Q: What does ML-r2SCAN shifted to the HSE06 gap give for orthorhombic ZrSnN2 (Pna21, no. 33)?
A: The direct-transition absorption onset at α = 10 × 10⁴ cm⁻¹ is 2.64 eV.

Q: What does ML-r2SCAN+U shifted to the HSE06 gap give for monoclinic Sr2MnCoO4 (P2/m, no. 10)?
A: The direct-transition absorption onset at α = 10 × 10⁴ cm⁻¹ is 3.86 eV.

Task: estimate the ML-r2SCAN+rVV10 shifted to the HSE06 gap result for cubic Rb3PSe16 (Fd-3, no. 203).
Answer: direct-transition absorption onset at α = 10 × 10⁴ cm⁻¹ 2.40 eV

Task: estimate the ML-r2SCAN shifted to the HSE06 gap result for cubic VIn8I8 (Fm-3m, no. 225).
Answer: direct-transition absorption onset at α = 10 × 10⁴ cm⁻¹ 2.13 eV

Q: What does ML-r2SCAN shifted to the HSE06 gap give for trigonal Rb3BiV2O8 (P-3m1, no. 164)?
A: The direct-transition absorption onset at α = 10 × 10⁴ cm⁻¹ is 4.62 eV.

Q: What does ML-r2SCAN shifted to the HSE06 gap give for triclinic Ba7LaCuH4Rh5O16 (P-1, no. 2)?
A: The direct-transition absorption onset at α = 10 × 10⁴ cm⁻¹ is 1.87 eV.

Task: estimate the ML-r2SCAN+U shifted to the HSE06 gap result for tetragonal NiZrAsO6 (P42nm, no. 102).
Answer: direct-transition absorption onset at α = 10 × 10⁴ cm⁻¹ 1.88 eV

Task: estimate the ML-r2SCAN+rVV10 shifted to the HSE06 gap result for orthorhombic Ba3Si4B2P6 (Cmmm, no. 65).
Answer: direct-transition absorption onset at α = 10 × 10⁴ cm⁻¹ 2.31 eV

Task: estimate the ML-r2SCAN+rVV10 shifted to the HSE06 gap result for triclinic Sb2PbF14 (P-1, no. 2).
Answer: direct-transition absorption onset at α = 10 × 10⁴ cm⁻¹ 5.41 eV

Task: estimate the ML-r2SCAN shifted to the HSE06 gap result for rhombohedral SrCaNF (R3m, no. 160).
Answer: direct-transition absorption onset at α = 10 × 10⁴ cm⁻¹ 3.44 eV

Task: estimate the ML-r2SCAN+rVV10 shifted to the HSE06 gap result for monoclinic LiAsH2Se2 (C2/m, no. 12).
Answer: direct-transition absorption onset at α = 10 × 10⁴ cm⁻¹ 3.09 eV

Q: What does ML-r2SCAN shifted to the HSE06 gap give for triclinic CsK3PbO4 (P-1, no. 2)?
A: The direct-transition absorption onset at α = 10 × 10⁴ cm⁻¹ is 3.67 eV.

Q: What does ML-r2SCAN+rVV10 shifted to the HSE06 gap give for triclinic C11H10Cl2S2NiO (P-1, no. 2)?
A: The direct-transition absorption onset at α = 10 × 10⁴ cm⁻¹ is 4.34 eV.

Q: What does ML-r2SCAN+rVV10 shifted to the HSE06 gap give for triclinic Te5H5NiCl3O6 (P-1, no. 2)?
A: The direct-transition absorption onset at α = 10 × 10⁴ cm⁻¹ is 4.25 eV.

Task: estimate the ML-r2SCAN+rVV10 shifted to the HSE06 gap result for Ba4SnBSe6S (P-1).
Answer: direct-transition absorption onset at α = 10 × 10⁴ cm⁻¹ 2.26 eV

Q: What does ML-r2SCAN+rVV10 shifted to the HSE06 gap give for monoclinic YSn6HBr2O9 (P21/m, no. 11)?
A: The direct-transition absorption onset at α = 10 × 10⁴ cm⁻¹ is 3.67 eV.